Machine-learning estimates, not calculations

Q: What does ML-estimated r2SCAN+rVV10 give for Pm-3m MgAg(110) on Pm-3m NiAl(110)?
A: The ideal work of separation is 2.45 J/m^2.

Task: estimate the ML-estimated r2SCAN+rVV10 result for Pm-3m Ti3InN(100) on Pnma LaAsTe(101) (remark: this method failed a lab check: work of separation).
Answer: ideal work of separation 1.94 J/m^2

Task: estimate the ML-estimated r2SCAN+rVV10 result for P63/mmc Lu(0001) on Fm-3m NdN(100) (remark: this method failed a lab check: work of separation).
Answer: ideal work of separation 1.97 J/m^2

Task: estimate the ML-estimated r2SCAN+rVV10 result for Fm-3m Ir2P(111) on Cmcm InI(010) (remark: this method failed a lab check: work of separation).
Answer: ideal work of separation 1.2 J/m^2

Task: estimate the ML-estimated r2SCAN+rVV10 result for the Hf (10-11) (P63/mmc)/PdHg (101) (P4/mmm) interface.
Answer: ideal work of separation 3.33 J/m^2

Q: What does ML-estimated r2SCAN+rVV10 give for the In (001) (I4/mmm)/TlInSe2 (100) (I4/mcm) interface (remark: this method failed a lab check: work of separation)?
A: The ideal work of separation is 0.34 J/m^2.

Q: What does ML-estimated r2SCAN+rVV10 give for the RbAgO (110) (I4/mmm)/CaGeN2 (110) (I-42d) interface?
A: The ideal work of separation is 0.71 J/m^2.

Task: estimate the ML-estimated r2SCAN+rVV10 result for the TiW (100) (Fd-3m) [bcc (100)]/IrGe4 (0001) (P3121) interface.
Answer: ideal work of separation 4.18 J/m^2

Q: What does ML-estimated r2SCAN+rVV10 give for the IrP3 (100) (Im-3)/Pb2OClF (010) (Cmme) interface?
A: The ideal work of separation is 0.47 J/m^2.

Q: What does ML-estimated r2SCAN+rVV10 give for the Bi2Ir2O7 (111) (Fd-3m)/NdCuS2 (001) (P21/c) interface (remark: this method failed a lab check: work of separation)?
A: The ideal work of separation is 1.58 J/m^2.

Q: What does ML-estimated r2SCAN+rVV10 give for the FeP2 (001) (Pnnm)/NiPS3 (001) (C2/m) interface?
A: The ideal work of separation is 0.89 J/m^2.

Q: What does ML-estimated r2SCAN+rVV10 give for the MoC (10-10) (P-6m2)/TaP (001) (I41md) interface?
A: The ideal work of separation is 5.56 J/m^2.

Task: estimate the ML-estimated r2SCAN+rVV10 result for P21/c MoO2(100) on R-3 MgPSe3(0001) (remark: this method failed a lab check: work of separation).
Answer: ideal work of separation 0.41 J/m^2

Task: estimate the ML-estimated r2SCAN+rVV10 result for the Zr3O (11-23) (R-3c)/Ba2PbO4 (001) (I4/mmm) interface (remark: this method failed a lab check: work of separation).
Answer: ideal work of separation 3.48 J/m^2

Task: estimate the ML-estimated r2SCAN+rVV10 result for the AuSn4 (010) (Ccce)/Ba2ZnN2 (001) (I4/mmm) interface (remark: this method failed a lab check: work of separation).
Answer: ideal work of separation 0.87 J/m^2

Q: What does ML-estimated r2SCAN+rVV10 give for the Ru2B3 (10-12) (P63/mmc)/NaTmS2 (0001) (R-3m) interface (remark: this method failed a lab check: work of separation)?
A: The ideal work of separation is 1.18 J/m^2.

Task: estimate the ML-estimated r2SCAN+rVV10 result for the Ag2F (01-11) (P-3m1)/Pd2Si (11-21) (P-62m) interface.
Answer: ideal work of separation 1.79 J/m^2

Q: What does ML-estimated r2SCAN+rVV10 give for Fm-3m InTe(110) on I-42d CuGaS2(110) (remark: this method failed a lab check: work of separation)?
A: The ideal work of separation is 0.58 J/m^2.

Task: estimate the ML-estimated r2SCAN+rVV10 result for the BaHCl (001) (P4/nmm)/CsAgO (110) (I4/m) interface.
Answer: ideal work of separation 0.2 J/m^2

Q: What does ML-estimated r2SCAN+rVV10 give for the VTc (100) (Pm-3m)/ZrSi2 (010) (Cmcm) interface?
A: The ideal work of separation is 4.96 J/m^2.